ML-r²SCAN predicts that LaYSbTe (01-15) (R3m) has a ΔE_NH3* (r2SCAN) of -1.0 eV.
an ML model of a dielectric-dependent hybrid+SOC gives a PbZr0.25Ge0.75O3/Sr0.5Pb0.5Hf0.5Ti0.5O3 heterostructure, pseudomorphic on SrTiO3(001) (remark: this method failed a lab check) a valence band lineup (PbZr0.25Ge0.75O3 measured from Sr0.5Pb0.5Hf0.5Ti0.5O3) of -0.2 eV.
ML-RPBE gives the (100) surface of VO (Fm-3m) a H adsorption energy (RPBE) of 0.1 eV.
ML-r²SCAN gives La5Y2AuO11 (lanthanum yttrium gold oxide) (P-1) (at 300 K) a lattice thermal conductivity κl in the absence of isotopic disorder of 3 W/mK.
ML-r²SCAN predicts that NbCo2Ga on top of GaAs(110) has a γ_int of 1.6 J m-2.
ML-r²SCAN predicts that LiTlGaAlS4 (110) (C2/c) has an ionization energy of 5.8 eV.
ML-r²SCAN predicts that TiNbSi4 (titanium niobium silicide) (P-3m1) has a resistivity ρ at 300 K of 20 μΩ cm.
ML-r²SCAN gives Zr3Sc16Ge16As2 (R3) a G-modulus of 57 GPa.
ML-r²SCAN predicts that a neutral missing In atom in InAl3N4 (indium aluminum nitride) (Pmn21) (In-rich) has a defect formation energy of 6.2 eV.
ML-HSE06+SOC predicts that a SiGe (Ge content 90.625%)/InGaAs (In content 6.25%) heterostructure, pseudomorphic on GaP(001) (remark: this method failed a lab check) has a valence band lineup (Si0.09375Ge0.90625 measured from In0.0625Ga0.9375As) of 0.5 eV.
ML-r2SCAN+rVV10 predicts that Hg2SiSe2S2 (010) (C2) has an ionization energy of 6.1 eV.
ML-r2SCAN+rVV10 with HSE06 band edges predicts that Se-site As in NaZnPSe4 (I-4) (remark: further charges may be stable) has a charge-state transition level (0/-) referenced to the VBM of 1.4 eV.
ML-HSE06 gives the (0001) surface of Rb2GeF6 (P-3m1) (from the bulk band edges) an ionization energy of 9.3 eV.
ML-r2SCAN+rVV10 with HSE06 band edges gives P-4m2 Ga2AsP(100) [zincblende (110)] on P212121 As2O5(110) a valence band lineup (Ga2AsP measured from As2O5) of 2.8 eV.
ML-r²SCAN gives the (101) surface of Na2SiAs2 (Ibam) an ionization energy of 3.8 eV.
ML-r2SCAN with HSE06 band edges gives vanadium-site Si in scandium orthovanadate (P21) (remark: further charges may be stable) a charge-state transition level (0/-) referenced to the VBM of 1.1 eV.
an ML model of a dielectric-dependent hybrid+SOC gives SrGeO3/NaSbO3 on LSAT(001) (remark: this method failed a lab check) a conduction band lineup (NaSbO3 measured from SrGeO3) of 0.3 eV.
ML-r²SCAN gives the Nb-Mg-Pt compound Nb6MgPt (Pm-3) an intraband plasma frequency of 3.4 eV.
ML-r2SCAN+rVV10 gives bilayer VAgP2S6 (remark: this method failed a lab check) a reversible work of separation per unit interface area of 0.25 J m-2.
ML-HSE06 gives IrPSe (P213) a high-frequency dielectric constant of 13.
ML-r²SCAN gives Li9La4P13 (lithium lanthanum phosphide) (C2/m) a hole effective mass of 0.8 m0.
ML-r2SCAN+rVV10 with HSE06 band edges gives Fd-3m Mg2GeO4(110) on P-43m Cu3NbSe4(110) a valence band lineup (Mg2GeO4 measured from Cu3NbSe4) of -2.6 eV.
ML-r²SCAN gives a neutral missing Rh atom in Mn2CuSi2Pt2Rh2 (P-3) (Rh-rich) a defect formation energy of 1.5 eV.
ML-r2SCAN+rVV10 gives LiRaB3S6 (Cc) a Tr(κL)/3 of the isotopically pure material at 300 K (BTE, r2SCAN functional) of 0.7 W/mK.